Predictions of a model fitted to DFT for known or invented materials (not simulated directly).

formula; functional; remark; result
amorphous S18Se82; ML-r2SCAN+D3; a learned potential made the glass; predicted gap without tail states 1.7 eV
amorphous S89Al11 oxide; ML-r2SCAN meta-GGA; a learned potential made the glass; predicted bandgap with tail states 4.2 eV
amorphous (MgO)0.711(Sc2O3)0.111(TiO2)0.122(SiO2)0.056; ML-HSE06 hybrid DFT; a learned potential made the glass; predicted bandgap with tail states 4.6 eV
amorphous Si47Sc33Al12Y8 oxide; ML-HSE06 hybrid DFT; a learned potential made the glass; predicted bandgap with tail states 5.6 eV
amorphous As22Te18Se52S8; ML-r2SCAN+D3; a learned potential made the glass; predicted gap without tail states 1.4 eV
amorphous Al44Si28La28 oxide; ML-HSE06 hybrid DFT; a learned potential made the glass; predicted bandgap with tail states 5.5 eV
amorphous (SiO2)0.773(La2O3)0.19(Al2O3)0.037; ML-r2SCAN meta-GGA; a learned potential made the glass; predicted bandgap with tail states 4.5 eV
amorphous (SiO2)0.72(SrO)0.222(Ta2O5)0.058; ML-r2SCAN meta-GGA; a learned potential made the glass; predicted bandgap with tail states 4.1 eV
amorphous Ge54Al32Sb14 oxide; ML-r2SCAN meta-GGA; a learned potential made the glass; predicted bandgap with tail states 3.3 eV
amorphous Si43Sr39Ti18 oxide; ML-r2SCAN meta-GGA; a learned potential made the glass; predicted bandgap with tail states 3.5 eV
amorphous Si81Mg19 oxide; ML-HSE06 hybrid DFT; a learned potential made the glass; predicted bandgap with tail states 5.7 eV
amorphous Si10Te27Se63 (at.%); ML-r2SCAN+D3; a learned potential made the glass; predicted gap without tail states 1.3 eV
amorphous As19Se81 (at.%); ML-r2SCAN+D3; a learned potential made the glass; predicted gap without tail states 1.6 eV
amorphous Si91Er9 oxide; ML-HSE06 hybrid DFT; a learned potential made the glass; predicted bandgap with tail states 6.1 eV
amorphous Ge10As17S73 (at.%); ML-HSE06 hybrid DFT; a learned potential made the glass; predicted gap without tail states 3.0 eV
amorphous As20Sb20Te19S41 (at.%); ML-HSE06 hybrid DFT; a learned potential made the glass; predicted gap without tail states 1.8 eV